Machine-learning estimates, not calculations

formula & theory & remark & work of separation W_sep [J m-2] \\
\hline
ζ-Fe2N-structured Mo2C(110)–Pt3Sn(111) interface & estimated r2SCAN+rVV10 & this method has passed no lab check, and failed one on pairs that react & 3.75 \\
film of LaZn(110) on PrHg(111) & estimated r2SCAN+rVV10 & - & 1.77 \\